# Approximate values from a learned model

When amorphous Ni52Zr26B22 is calculated with ML-r²SCAN (remark: a learned potential made the glass), the mass density is 7.58 g/cm3. We ran ML-r²SCAN+rVV10 on amorphous Sb42Ge16P8Te34 (remark: a learned potential made the glass) and found that its mass density is 5.72 g/cm3. When amorphous Se₅₁Te₂₀W₁₉As₁₀ is calculated with ML-r²SCAN+rVV10 (remark: a learned potential made the glass), the mass density is 5.83 g/cm3. When amorphous Ta89Ti11 oxide is calculated with ML-r²SCAN+rVV10 (remark: a learned potential made the glass), the mass density is 7.19 g/cm3.